Machine-learning estimates, not calculations

MgPd(110) (Pm-3m) grown on RbLaSe2(10-14) (R-3m) by estimated r2SCAN+rVV10 (remark: this method failed a lab check: work of separation) -> work of separation 0.91 J/m²
RbLuS2(10-14) (R-3m) grown on CsO(011) (Immm) by estimated r2SCAN+rVV10 -> work of separation 0.27 J/m²
HfSe2(0001) (P-3m1) grown on AgScO2(0001) (R-3m) by estimated r2SCAN+rVV10 -> work of separation 0.87 J/m²
Mg(10-10) (P63/mmc) grown on Hf(10-11) (P63/mmc) by estimated r2SCAN+rVV10 -> work of separation 2.43 J/m²
SrSn(010) (Cmcm) grown on WB2(0001) (P63/mmc) by estimated r2SCAN+rVV10 -> work of separation 1.92 J/m²
Mn5Ge3(10-10) (P63/mcm) grown on TiSi2(010) (Cmcm) by estimated r2SCAN+rVV10 -> work of separation 2.73 J/m²
RuB2(100) (Pmmn) grown on Nb2B3(111) (Cmcm) by estimated r2SCAN+rVV10 -> work of separation 3.66 J/m²
Ta5B6(010) (Cmmm) grown on NbIr3(110) (Pm-3m) by estimated r2SCAN+rVV10 -> work of separation 6.05 J/m²
ZrRh3(110) (Pm-3m) grown on LaTaO4(100) (P21/c) by estimated r2SCAN+rVV10 (remark: this method failed a lab check: work of separation) -> work of separation 2 J/m²
PrPt2(110) (Fd-3m) grown on Ni3S2(10-11) (R32) by estimated r2SCAN+rVV10 -> work of separation 2.1 J/m²
TbAs(100) (Fm-3m) grown on ZnTe(110) (F-43m) by estimated r2SCAN+rVV10 (remark: this method failed a lab check: work of separation) -> work of separation 0.63 J/m²
Ta2C(01-11) (P-3m1) grown on GdSb(100) (Fm-3m) by estimated r2SCAN+rVV10 -> work of separation 2.38 J/m²